Surrogate-model predictions

PtSi(101)/PtSn2(110) junction / ML-predicted r²SCAN+rVV10 / ideal work of separation (W_sep) 1.95 J m-2